LuYAl₂O₆(110) slab in Ibca, #73 / ML-r2SCAN meta-GGA / valence band maximum below the vacuum level: 5.94 eV
AgCuCdSiS₄ in I4̄, #82, lithium-for-cadmium substitution / ML-HSE06 hybrid DFT (remark: further charges may be stable) / (-1/0) acceptor level above the valence band: 0.12 eV
yellow thallium iodide (111) with a hexagonal SrAg₅ (0001) overlayer / ML-r2SCAN+rVV10 with HSE06 band edges (remark: this method failed a lab check) / Ec − EF at the interface: 0.44 eV
La₅Sn₂RuN₂ in P4₂/mmc, #131 / ML-r2SCAN meta-GGA / bulk modulus B0: 75 GPa
hexagonal ruthenium (0001) covered by tetragonal chromium dioxide (100), fit 3 / ML-r2SCAN+rVV10 (remark: this method failed a lab check) / ideal work of separation: 2.89 J/m2
lead (001) on a thorium dioxide (111) (fluorite type) substrate / ML-r2SCAN+rVV10 with HSE06 band edges / Ec − EF at the interface: 2.60 eV
CsTa₃O₆(SeO₃)₂ in P3̄m1, #164, nitrogen-for-oxygen substitution / ML-r2SCAN with HSE06 band edges (remark: further charges may be stable) / (0/+1) donor level above the valence band: 1.32 eV
Zn6Ni8Ge2B in C2 / ML-r2SCAN meta-GGA / free-carrier plasma frequency: 3.84 eV
GaVO4 in I-4 / ML-r2SCAN meta-GGA (remark: without LO-TO splitting) / highest optical phonon frequency at Γ: 997 cm⁻¹
Zn₂FeO₄ in Fd3̄m, #227 / ML-r2SCAN+U / enthalpy of formation: -1.45 eV atom⁻¹
Rb₃CaCe₂Se₆(201̄) slab in C2/m, #12 / ML-r2SCAN+rVV10 / electron work function: 2.94 eV
Ba₃S₂Se(101̄0) slab in P3̄m1, #164, from the bulk band edges / ML-r2SCAN+rVV10 / valence band maximum below the vacuum level: 4.15 eV
TbN in F4̄3m, #216 / ML-HSE06 hybrid DFT (remark: 4f levels left out) / estimated VBM–CBM gap: 2.53 eV
TiSe15O32 in Cm / ML-HSE06+D3 / enthalpy of formation: -0.80 eV atom⁻¹
NH₄In(HPO₃)₂ in P6₃mc, #186 / ML-r2SCAN+rVV10 / estimated VBM–CBM gap: 4.96 eV
Ni₂Pd₅Cu₂ in C2/m, #12 / ML-r2SCAN meta-GGA / free-carrier plasma frequency: 4.66 eV